Ru2Nb4Ta5 (C2/m) by ML-r2SCAN => interband ε2 (1 eV) 53